Estimated by a model fitted to DFT

Q: What does ML-predicted r²SCAN+rVV10 give for Fm-3m Rh(100) on R-3m Ca2PI(10-14) (remark: this method failed a lab check: work of separation)?
A: The W_sep is 2.07 J m-2.